Predictions of a model fitted to DFT for materials that may not exist (not simulated directly).

Ni, dilute W dopant
functional: ML-r²SCAN
heat of solution from its element: -0.06 eV

Sb [I4$_1$/amd], dilute Ti dopant
functional: ML-r²SCAN
heat of solution from its element: 0.04 eV

Nb, dilute Ti dopant
functional: ML-r²SCAN
heat of solution from its element: 0.20 eV

Bi [R$\bar{3}$m], dilute Ta dopant
functional: ML-r²SCAN+rVV10
heat of solution from its element: 3.18 eV

W [Im-3m], dilute Zr solute
functional: ML-r²SCAN
heat of solution from its element: 0.12 eV

Au, dilute Ir dopant
functional: ML-r²SCAN
heat of solution from its element: 1.30 eV

Pd, dilute Mg dopant
functional: ML-r²SCAN
heat of solution from its element: -2.21 eV

In [I4/mmm], dilute Se dopant
functional: ML-r²SCAN
heat of solution from its element: -0.08 eV

Pt, dilute Ca dopant
functional: ML-r²SCAN
heat of solution from its element: -2.30 eV

P [Cmce], dilute Ga dopant
functional: ML-r²SCAN+rVV10
heat of solution from its element: 0.54 eV